Rough figures, taken from calculations and perturbed at random

## germanium oxide (P4₂/mnm, tetragonal), Nᵢ migration, rutile, +1 charge state
approximate r2SCAN results
migration energy (Em) for three-dimensional transport: 1.13 eV

## SiC (P63mc), Fe migration by the interstitial mechanism, 4H, charge 0, unpaired electrons: 2
approximate HSE06 results
2D migration barrier in the (0 0 1) plane: 2 eV

## copper (Fm3̄m, cubic), diffusion of Cu-site Mo via Cu vacancies, fcc
approximate r2SCAN results
migration energy (Em) for three-dimensional transport: 0.72 eV

## tin(IV) oxide (P4₂/mnm, tetragonal), Auᵢ migration, rutile, +3 charge state
approximate r2SCAN results
ΔEm ([0 0 1] direction): 0.95 eV

## MoS2 (P63/mmc), O migration by the vacancy mechanism, bulk 2H, on S's site, paired with a vacancy of S, charge 0
approximate r2SCAN results
remark: At the highest saddle the closed shell isn't the lowest electronic state; If the spin changes on the way, to 2 unpaired electrons, the barrier in r2SCAN could be as low as 2.74 eV; If the spin changes on the way, to 2 unpaired electrons, the barrier in HSE06 could be as low as 2.54 eV
2D migration barrier in the (0 0 1) plane: 3.08 eV

## scandium(III) oxide (Ia3̄, cubic), Asᵢ migration, bixbyite, -1 charge state
approximate HSE06 results
migration energy (Em) for three-dimensional transport: 1.15 eV

## indium gallium zinc oxide (P2/m, monoclinic), Ptᵢ migration, ordered crystalline, +2 charge state
approximate HSE06 results
ΔEm ([0 1 0] direction): 2.35 eV

## Nb (Im-3m), Zn migration by the vacancy mechanism, bcc, on Nb's site, paired with a vacancy of Nb
approximate r2SCAN results
migration energy (Em) for three-dimensional transport: 0.85 eV

## TiO2 (P42/mnm), Na migration by the interstitial mechanism, rutile, charge +1
approximate r2SCAN results
ΔEm ([0 0 1] direction): 0.33 eV

## hafnium zirconate (Pc, monoclinic), Feᵢ migration, ordered ferroelectric, neutral, unpaired electrons: 2
approximate r2SCAN results
ΔEm ([1 0 0] direction): 1.61 eV

## ZrO2 (P21/c), In migration by the interstitial mechanism, monoclinic, charge +1
approximate HSE06 results
2D migration barrier in the (1 0 0) plane: 2.36 eV

## zirconium(IV) silicate (I4₁/amd, tetragonal), Kᵢ migration, zircon-type, +1 charge state
approximate r2SCAN results
ΔEm ([0 0 1] direction): 0.11 eV

## boron monoarsenide (F4̄3m, cubic), Clᵢ migration, zinc-blende, -1 charge state
approximate HSE06 results
migration energy (Em) for three-dimensional transport: 1.92 eV

## zinc monoxide (P6₃mc, hexagonal), Moᵢ migration, wurtzite, +4 charge state, unpaired electrons: 2
approximate r2SCAN results
remark: In r2SCAN a form with the displaced host atom further from the guest, or the host further rearranged, lies up to 0.8 eV below the lowest compact form
2D migration barrier in the (0 0 1) plane: 1.73 eV

## tungsten(IV) sulfide (P6₃/mmc, hexagonal), diffusion of S-site Cl via S vacancies, bulk 2H, +1 charge state
approximate HSE06 results
remark: At the highest saddle the closed shell isn't the lowest electronic state
energy barrier for migration in at least the [1 0 0] direction: 2.7 eV

## GaP (F-43m), Al migration by the interstitial mechanism, zinc-blende, charge +1
approximate r2SCAN results
migration energy (Em) for three-dimensional transport: 1.39 eV